Estimates, from a fitted model

# ML-estimated Debye temperature [K]; ML-estimated enthalpy of formation [eV/atom]; ML-estimated rigidity modulus [gigapascals]; ML-estimated melting point [kelvin]; ML-estimated coefficient of thermal conductivity [W/(m K)]
La2Ir3 is 170, -0.63, 33, 1860, 5.0
Zr2Mn3Sn is 360, -0.37, 67, 1718, 4.0
Au0.42Pd0.58Te2 is 190, -0.20, 24, 939, 9
LuCo4Sb2 (P42/mnm) is 300, -0.39, 54, 1544, 6.3
CaCo1.86As1.85P0.15 is 290, -0.66, 48, 1441, 15
LaMgPt is 200, -0.88, 26, 1519, 14
NiAg4 is 240, 0.11, 35, 1096, 150
Hf3InCN is 370, -1.17, 110, 2564, 17